formula	space group	system	theory	remark	E(+/0) - E_VBM [eV]
Y2TiO5	Pnma	Mo replacing Ti	ML-HSE06 hybrid DFT	further charges may be stable	3.5
KLiTe	Pnma	Ni replacing Te	ML-HSE06 hybrid DFT	further charges may be stable	0.8
Ca6V2Te3Se3	P2_12_12_1	O replacing Te	ML-r2SCAN with HSE06 band edges	further charges may be stable	0.3
BaMg2P2	P-3m1	Ho replacing Ba	ML-HSE06 hybrid DFT	further charges may be stable; 4f levels left out	1.8
TlCrSnS4	Pm	S on Tl's site	ML-HSE06 hybrid DFT	further charges may be stable	0.7
SiSeS	P21/c	Cr on Si's site	ML-r2SCAN+rVV10 with HSE06 band edges	further charges may be stable	0.4
ordered Mg0.25Cd0.75S	P-43m	Ni replacing Cd	ML-HSE06 hybrid DFT	further charges may be stable	0.2
GaAlSe3	I41/amd	S on Se's site	ML-r2SCAN with HSE06 band edges	further charges may be stable	0.1